Surrogate-model predictions

{"formula": "HfO2", "sg": "Pca21", "case": "complex of Zr on the Hf site and a Be atom at an interstitial site", "xc": "ML-predicted HSE06", "fixed-charge binding energy (q = -2) [eV]": 0.28}
{"formula": "4H-SiC", "case": "interstitial C next to interstitial Co", "xc": "ML-predicted HSE06", "binding energy of the +1 complex [eV]": 1.54}